In place of calculations or measurements, all entries below give a machine-learned model's estimate of what the named method would yield. Some random noise has been added.

For an overlayer of Sn(100) on W-terminated tungsten carbide-type WC(0001) with Cl at 1/2 monolayer coverage at the buried interface (remark: this method has passed no lab check, and failed one on pairs that react), the estimated r²SCAN+rVV10 relaxed separation work (lower of the values for leaving the impurity on the film or on the substrate) is about 0.5 J/m2.
Note that the estimated r²SCAN+rVV10 relaxed film-substrate work of separation for an overlayer of La(111) on CrB-type VB(101) with Mn impurities at 9.9e14 cm⁻² at the buried interface (remark: this method has passed no lab check, and failed one on pairs that react) is about 3.66 J/m2.
With estimated r²SCAN+rVV10, the separation energy per unit area (after relaxation, impurity kept on the side that minimizes the energy) for Mo(110) on rhombohedral perovskite-type LaAlO<sub>3</sub>(10-14) with N impurities at 1.1e15 cm⁻² where the two meet (remark: this method failed a lab check: a work of adhesion's change between two substrates) is about 1.78 J/m2.
The entry for the Ni(111)-on-cubic perovskite-type KTaO<sub>3</sub>(110) interface carrying S at a coverage of 0.56 ML (remark: this method failed a lab check: a work of adhesion's change between two substrates) records the estimated r²SCAN+rVV10 relaxed work of separation (impurity left on the energetically preferred surface) as 0.56 J/m2.
